Machine-learning estimates, not calculations

* cubic YbHg(111)/cubic Cs(100): surrogate r²SCAN+rVV10 work per unit area to separate the interface into two free surfaces 0.8 J/m^2
* Fd-3m Si(110) on Fm-3m Rb2O(110): surrogate r²SCAN+rVV10 work per unit area to separate the interface into two free surfaces 1.4 J/m^2
* orthorhombic Ni2Si(001)/tetragonal ZrSiSe(001): surrogate r²SCAN+rVV10 work per unit area to separate the interface into two free surfaces 1.2 J/m^2
* cubic Pd(110)/cubic Mo3Si(110): surrogate r²SCAN+rVV10 work per unit area to separate the interface into two free surfaces 5.4 J/m^2
* Rh(111)/tugarinovite-type WO2(100) interface: surrogate r²SCAN+rVV10 (remark: this method has passed no lab check, and failed one on pairs that react) reversible work per unit area to separate the interface into two free surfaces 2.2 J/m^2
* cubic PdSb2(110)/tetragonal Ni3P(100): surrogate r²SCAN+rVV10 work per unit area to separate the interface into two free surfaces 2.3 J/m^2
* Pm-3m TmIn3(111) on I4/mmm In(001): surrogate r²SCAN+rVV10 work per unit area to separate the interface into two free surfaces 1.3 J/m^2
* cubic Co2MnSi(110)/hexagonal PtSb(10-11): surrogate r²SCAN+rVV10 work per unit area to separate the interface into two free surfaces 2.7 J/m^2